Values estimated by a neural network for possibly hypothetical materials (not simulated directly)

ML-r2SCAN+U shifted to the HSE06 gap gives VInF6 in P-31c a double refraction for 589 nm light of 0.0097.
ML-r2SCAN+rVV10 predicts that AlIn4RbTe8 in P-42m (evaluated at temperature T = 300 K) has a median v_g of heat-carrying phonons of 1.219 km/s.